# Estimates from a network trained on simulations (not calculations)

formula, symmetry, case, theory, remark, result
In0.5625Ga0.4375As/Al0.5Ga0.5As0.5625P0.4375 on GaAs(110), -, -, ML-HSE06 with spin–orbit coupling, this method failed a lab check, barrier height for holes going from In₀.₅₆₂₅Ga₀.₄₃₇₅As to Al₀.₅Ga₀.₅As₀.₅₆₂₅P₀.₄₃₇₅ 0.7 eV
β-AlIn₀.₂₅Ga₀.₇₅O₃/β-Al₁.₅In₀.₂₅Ga₀.₂₅O₃ interface grown on β-Al₀.₇₅Ga₁.₂₅O₃(010), -, -, an ML model of a dielectric-dependent hybrid with spin–orbit coupling, this method failed a lab check, barrier height for electrons going from β-AlIn₀.₂₅Ga₀.₇₅O₃ to β-Al₁.₅In₀.₂₅Ga₀.₂₅O₃ 0.4 eV
Sb₅₆Te₄₄ glass, -, -, ML-r2SCAN+D3, a learned potential made the glass, ΔE_form 0.0 eV per atom
ZnIn₂WC₂O₁₁, Cm, "(010) facet, from the bulk band edges", ML-HSE06, -, ionization energy 8.7 eV
Ta₃NbTeICl₉, Pma2, -, ML-r2SCAN+rVV10, without LO-TO splitting, top zone-centre optical mode 371 1/cm
KAu₃GeS₄, Pmmm, -, ML-r²SCAN, -, "isotopically pure average lattice thermal conductivity at room temperature (r2SCAN, BTE) 0.9 W/mK"
"SiO₂-La₂O₃-Ta₂O₅ glass (24.7 mol% La₂O₃ and 5.2 mol% Ta₂O₅, balance SiO₂)", -, -, ML-HSE06, a learned potential made the glass, predicted energy gap including band tails 5.6 eV
Cs₂In₈Co₂N₈O₃, R3m, -, ML-r2SCAN+rVV10, -, bulk modulus B 106 GPa
crystalline Mo₃Pt/ZrO₂ gate stack, -, -, ML-r²SCAN, a learned potential made the glass, unrelaxed work of separation 3.0 J/m^2
CaGaP₂Pt₃, P4₂/nnm, -, ML-r²SCAN, -, predicted band-gap energy 0.0 eV
PdSb, P6₃/mmc, -, ML-r²SCAN, -, electrical resistivity at 300 K 15 μΩ cm
PbSnO3/LaYO3 on BaSnO3(001), -, -, an ML model of a dielectric-dependent hybrid with spin–orbit coupling, this method failed a lab check, barrier height for electrons going from PbSnO₃ to LaYO₃ 3.4 eV